Task: estimate the ML-r2SCAN meta-GGA result for Ti<sub>7</sub>Mo<sub>2</sub>C<sub>6</sub>Sb<sub>2</sub> (C2/m).
Answer: bulk modulus 174 GPa